A fitted model's guesses for materials that may not exist (not simulated directly):

Compound & Symmetry & System & Method & Remark & Result \\
\hline
Th$_{7}$GeAu$_{7}$S$_{18}$ & P4/nmm, tetragonal & - & ML-r2SCAN+rVV10 & - & elastic shear modulus 25 GPa \\
Hf$_{6}$Ge & I4/mcm, tetragonal & - & ML-r²SCAN & - & bulk elastic modulus 115 GPa \\
I-42d AgAlSe2(101) on P42/mnm ZnSb2O6(101) & - & - & ML-r2SCAN+rVV10 & this method failed a lab check & work of separation per unit area 1.4 J/m^2 \\
Nb$_{2}$YRb$_{2}$CsO$_{8}$ & P$\bar{3}$m1, trigonal & - & ML-r²SCAN & - & enthalpy of formation -2.8 eV atom⁻¹ \\
Nb$_{4}$RuZr$_{4}$ & I4/m, tetragonal & (100) face & ML-r²SCAN & - & work function 3.5 eV \\
Ag (111) in contact with W$_{2}$C (111) & - & - & ML-r2SCAN+rVV10 & this method failed a lab check & interface separation energy 2.4 J/m^2 \\
ordered Hg$_{0.75}$Zn$_{0.25}$Te & P$\bar{4}$3m, cubic & point defect $\mathrm{H_{i}}$ & an ML model of the study of a defect (r2SCAN+rVV10, against HSE06's band edges) & further charges may be stable & formation energy of the defect with the Fermi level at mid-gap, under growth conditions that favour it 1.4 eV \\
a-ZrO$_{2}$–Bi$_{3}$Ag interface & - & - & ML-r²SCAN & a learned potential made the glass & unrelaxed work of adhesion 0.2 J/m^2 \\
a-Ti$_{0.7}$Nb$_{0.3}$O$_{1.31}$N$_{0.56}$/GaN & - & - & ML-r2SCAN with hybrid band edges & a learned potential made the glass; this method failed a lab check & conduction-edge offset (Ti$_{0.7}$Nb$_{0.3}$O$_{1.31}$N$_{0.56}$ minus GaN) 0.1 eV \\
Te-Se-Sn glass (23 at.% Se and 19 at.% Sn, balance Te) & - & - & ML-r2SCAN+rVV10 & a learned potential made the glass & density 5.7 g/cm3 \\
PdAgTe2 & P-3m1 & (01-11) surface & ML-r²SCAN & - & work function 4.8 eV \\
CdS–GaAs$_{0.75}$P$_{0.125}$N$_{0.125}$ heterointerface (substrate: GaAs(001)) & - & - & ML-HSE06 with spin–orbit coupling & this method failed a lab check & valence band discontinuity ΔE$_{v}$ (positive if higher in CdS) -1.3 eV \\
Be2BPN4 & P21/c & - & ML-r²SCAN & without LO-TO splitting & top zone-centre optical mode 1151 cm^-1 \\
AlCu$_{4}$Si & P3m1, trigonal & - & ML-r²SCAN & - & enthalpy of formation -0.1 eV atom⁻¹ \\
Ga$_{4}$SrO$_{7}$ & C2/c, monoclinic & Sr vacancy hopping, ion charge: 2, path: the easiest & ML-r2SCAN on a learned potential's paths & - & migration barrier 3.5 eV \\
PuLi$_{3}$O$_{4}$ & I4/mmm, tetragonal & - & ML-r2SCAN+U & - & hole eff. mass 4 m₀ \\
Te & R-3m & dilute Ga solute & ML-r2SCAN+rVV10 & - & enthalpy of solution from the pure element -0.3 eV \\
W$_{7}$RuLu$_{16}$O$_{48}$ & P1, triclinic & - & ML-HSE06 & - & predicted band gap 2.1 eV \\
Be3Sn on amorphous ZrO2 with 4.5 O/nm² between them & - & - & ML-r²SCAN & a learned potential made the glass; this method failed a lab check & metal gate effective work function 3.6 eV \\
amorphous Hf68Si15Al10Lu7 oxide & - & - & ML-r2SCAN+rVV10 & a learned potential made the glass & E$_{form}$ -3.6 eV atom⁻¹ \\
LaSF (001)/AgI (100) stack & - & - & ML-r2SCAN+rVV10 & this method failed a lab check & work of separation per unit area 0.3 J/m^2 \\
C14H10N6O4Zn & P21212 & - & ML-r2SCAN+rVV10 & - & enthalpy of formation -0.2 eV atom⁻¹ \\
Ac2NiO4 & I4/mmm & - & ML-HSE06 & - & predicted band gap 2.9 eV \\
fcc Pt & - & dilute Nb dopant & ML-r²SCAN & - & enthalpy of solution from the pure element -3.5 eV \\